Note: every value here is a machine-learned estimate of the named method's result; none was calculated or measured. Some random noise has been added.

Applied to the Ru-on-Ga substitution adjacent to an interstitial W atom in zinc-blende GaAs (remark: all defects neutral), estimated HSE06 gives the defect-defect binding energy as 1.4 eV.
The entry for the nearest-neighbour configuration of a single Au interstitial and one Ta atom in an interstitial position in zinc-blende ZnTe records the estimated HSE06 neutral-pair binding energy as 1.28 eV.
The predicted defect-defect binding energy for a vacancy left by a missing W atom next to Au occupying one W site in monolayer WS2 (remark: all defects neutral), using estimated HSE06, is 0.99 eV.
Applied to Cu(111) on B-ended NbB2(0001) (aluminium diboride structure) with 1.1e15 atoms/cm² of P where the two meet (remark: this method has passed no lab check, and failed one on pairs that react), estimated r2SCAN+rVV10 gives the relaxed separation work (lower of the values for leaving the impurity on the film or on the substrate) as about 1.47 J/m².
Using estimated r2SCAN, we find that the relaxed separation work for an interface holding 3.3e14 F atoms per square centimetre between Al3Sc(111) and IrO2(110) (rutile structure) (remark: not checked against measurements) is 3.0 J/m².
